Output of a DFT surrogate for possibly hypothetical materials (not simulated directly)

[ML-r2SCAN+rVV10] AsTa5Te4 (Cmmm): shear modulus of elasticity = 33.6 GPa
[ML-r²SCAN] Ca2Mn2O7 (P-1), neutral O vacancy, O-rich: formation energy = 1.80 eV